Estimated by a model fitted to DFT

Calculations on cubic TaC (100) covered by C15 LuIr2 (111) with ML-r2SCAN+rVV10 yield a work of separation of 3.3 J/m².
Calculations on 1:2 ordered perovskite Ba3MgNb2O9 (10-12) covered by trigonal BaZnO2 (01-12) with ML-r2SCAN+rVV10 yield a work of separation of 2.1 J/m².
With ML-r2SCAN+rVV10, we obtain for bcc Li (110) covered by orthorhombic SrNbO3 (010) a work of separation of 1.2 J/m².
Calculations on hexagonal BeO (10-10) covered by tetragonal SrGa4 (103) with ML-r2SCAN+rVV10 (remark: this method failed a lab check: work of separation) yield a work of separation of 0.7 J/m².
Calculations on a film of Rh (001) on β-NaFeO2-structured LiGaO2 (010) with ML-r2SCAN+rVV10 (remark: this method failed a lab check: a work of adhesion's change between two substrates) yield a work of separation of 1.8 J/m².
Calculations on P4/mbm V3B2(100) on Cmcm CaPtO3(010) with ML-r2SCAN+rVV10 (remark: this method failed a lab check: work of separation) yield a work of separation of 5.9 J/m².
With ML-r2SCAN+rVV10, we obtain for α-BiTaO4 (010) covered by tetragonal SrCu2O2 (100) a work of separation of 1.1 J/m².
Calculations on hexagonal SrAg5 (10-10) covered by α2-Ti3Al (10-10) with ML-r2SCAN+rVV10 yield a work of separation of 2.8 J/m².